| crystal | space group | functional | remark | result |
|---|---|---|---|---|
| Ga2SiS | I-42d | ML-evGW0 | - | predicted Eg 2.34 eV |
| a-Ge–Te–S (67 at.% Ge, 21 at.% Te and 12 at.% S) | - | ML-r2SCAN+rVV10 | a learned potential made the glass | energy of formation ΔEf 0.08 eV atom⁻¹ |